Approximate values: calculated results with some random noise added.

For a (10-13) grain boundary in Ru with C in hole 1 and C for its roomy atom, the E_seg per defect expected from approximate r2SCAN (Ansatz, relaxing) is about -0.30 eV.
Estimated complex binding energy for neutral pair from neutral constituents (positive means attraction) for the Cd-vacancy pair (CdGa–VGa) in α-gallium mononitride (remark: Cd_Ga–v_Ga(0) can rearrange into a lower defect; the host may rearrange around Cd_Ga–v_Ga(0); Cd_Ga–v_Ga can rearrange into a lower defect) (approximate HSE): 1.39 eV.
If approximate r2SCAN+rVV10 is used for C2/m TiO(20-1) on R-3m NaRhO2(10-14) (remark: this method failed a lab check: work of separation), the resulting interfacial work of separation is 2.65 J m⁻².
Question: For the H-H pair (H_i–H_i) in beta-carborundum, what is the complex binding energy for Fermi energy at the valence band edge (positive means attraction) in approximate HSE? Answer: about 0.01 eV.
In the approximate r2SCAN+rVV10 with HSE06 band edges description of a MoS2(0001) [R3m]/ScN(100) [Fm-3m] junction, the valence band offset Ev(MoS2) − Ev(ScN) is -0.7 eV.
Note on the Li-Sn pair (LiZn–SnGa) in indium gallium zinc oxide (InGaZnO4) (P2/m, an ordered alloy): complex binding energy for neutral pair from neutral constituents (positive means attraction) with approximate HSE is about 3.02 eV.
